Estimates, from a fitted model

Columns: ML-estimated Debye temperature θ_D [kelvins]; ML-estimated modulus of compression [gigapascals]; ML-estimated mean atomic volume [Å³]
Eu0.4Gd0.6In2Pt, 205 86 22.6
Cr3Sb2, 298 80 17.58
AsCoRb, 184 26.3 27.0
Cl5Pb2Rb, 147 18.6 28.5
K0.95Li0.05I, 131 12.5 43.1
AlSi, 504 83 18.38
GeNa8S6, 304 29.8 22.4
Hf2NiSn, 265 137 18.67
As2Cr, 431 121 16.08
AgAlGeSe4, 215 38.1 24.6
ClO, 151 6.7 21.2
CuGa, 344 106 14.09
In8Cu5, 229 73 19.19
CeMoGe3, 264 101 19.07
HfZrNbVCr, 259 130 17.85
SmCoGe, 314 90 18.83
Fe6Ge27LiZr9, 394 123 16.42
CaS3Sn2, 268 47.0 24.1
SrNdFeO4, 441 140 13.41
Zr2Au0.89Fe0.11, 242 130 20.5
Ta2GaCo0.6Fe2.4, 374 226 13.57
Ir0.58Rh0.36SeTe, 231 105 21.0
Mo5P0.7B2.3, 499 286 12.07